Surrogate-model predictions

estimated r2SCAN+rVV10 run on W2B(101)/tetragonal YSi2(001) interface finished: work of separation W_sep = 4.23 J m-2
estimated r2SCAN+rVV10 run on Ibam Ba2ZnSb2(010) on Fm-3m SrO(100) finished: work of separation W_sep = 0.55 J m-2
estimated r2SCAN+rVV10 run on AuSn(0001)/CoSi(100) interface finished: work of separation W_sep = 2.35 J m-2
estimated r2SCAN+rVV10 run on Au(110)/MoC(11-20) interface finished: work of separation W_sep = 2.91 J m-2
estimated r2SCAN+rVV10 run on Pt(111) on Ta-ended Ta2AlC(0001) (211 MAX structure) (remark: this method has passed no lab check, and failed one on pairs that react) finished: work of separation W_sep = 6.01 J m-2
estimated r2SCAN+rVV10 run on Fm-3m DyH2(110) on Pnma Ni2Ge(100) finished: work of separation W_sep = 2.21 J m-2
estimated r2SCAN+rVV10 run on Ta4AlC3(0001)/ZrGe2(010) interface finished: work of separation W_sep = 4.46 J m-2
estimated r2SCAN+rVV10 run on TaRu(110)/CoGe2(110) interface finished: work of separation W_sep = 4.25 J m-2
estimated r2SCAN+rVV10 run on Ag3Sn(100)/ZrTe2(0001) interface finished: work of separation W_sep = 0.6 J m-2
estimated r2SCAN+rVV10 run on Ti5Si3(10-11)/CaCd2P2(0001) interface (remark: this method failed a lab check: work of separation) finished: work of separation W_sep = 2.12 J m-2
estimated r2SCAN+rVV10 run on Nb3Sn(100)/SrWO4(001) interface (remark: this method failed a lab check: work of separation) finished: work of separation W_sep = 1.73 J m-2
estimated r2SCAN+rVV10 run on TiS2(0001)/InAs(110) interface finished: work of separation W_sep = 0.36 J m-2